a (1 0 0)-oriented monoclinic W2Mo7N9 surface in C2/m, no. 12 was studied in ML-r2SCAN, where its surface energy σ equals 2.3 J/m^2.
Within ML-r2SCAN, a (1 0 1)-oriented orthorhombic SrH2Cl4 surface in Fdd2, no. 43 is found to have a surface energy σ of 0.1 J/m^2.